## Na11Mg5Ba14N6 (Pmmn)
ML-r²SCAN results
rigidity modulus: 6.6 GPa

## In3IF2 (R3)
ML-r²SCAN+rVV10 results
rigidity modulus: 6.2 GPa

## Zr2Ni2H5 (Amm2)
ML-r²SCAN results
rigidity modulus: 66 GPa

## MnSi(TeO4)3 (P2/m)
ML-r²SCAN+U results
rigidity modulus: 83 GPa

## YScMg14 (Cm)
ML-r²SCAN results
rigidity modulus: 20.6 GPa

## Tl5Se4 (Pmm2)
ML-r²SCAN results
rigidity modulus: 8.2 GPa

## LiBeTiF7 (Cm)
ML-r²SCAN+U results
rigidity modulus: 16.1 GPa

## Al2BiSb (P213)
ML-r²SCAN+rVV10 results
rigidity modulus: 27.3 GPa

## C30H38S12 (P-1)
ML-r²SCAN+rVV10 results
rigidity modulus: 5.4 GPa

## Ga35FeAs9N27 (P3)
ML-r²SCAN results
rigidity modulus: 85 GPa

## LaSn3NbW3O16 (Cc)
ML-r²SCAN+U results
rigidity modulus: 37.4 GPa

## BaBe2WN4 (I-42m)
ML-r²SCAN results
rigidity modulus: 62 GPa

## BaAl6(SO4)4(OH)12 (R-3m)
ML-r²SCAN+rVV10 results
rigidity modulus: 50 GPa

## HfCo12Pd3 (Im-3m)
ML-r²SCAN results
rigidity modulus: 71 GPa

## K5Zr3ON5 (Ima2)
ML-r²SCAN results
rigidity modulus: 22.7 GPa

## LiBa3Sc2GaAs2O5 (I-4m2)
ML-r²SCAN results
rigidity modulus: 48.8 GPa

## ZnSeF6 (P21/m)
ML-r²SCAN results
rigidity modulus: 18.9 GPa

## LaPtAg (Cmcm)
ML-r²SCAN results
rigidity modulus: 26.0 GPa

## Ca8IrAu2 (Cm)
ML-r²SCAN results
rigidity modulus: 12.5 GPa

## CsLaO2 (P63/mmc)
ML-r²SCAN+rVV10 results
rigidity modulus: 33.3 GPa

## Sn24Ge7WTe32 (R3m)
ML-r²SCAN+rVV10 results
rigidity modulus: 21.7 GPa

## CdTlO(AlO3) (Pnma)
ML-r²SCAN results
rigidity modulus: 51 GPa

## Li2Sc3In3Se10 (P21)
ML-r²SCAN+rVV10 results
rigidity modulus: 19.9 GPa

## BaMnMoO6 (P312)
ML-r²SCAN+U results
rigidity modulus: 40.5 GPa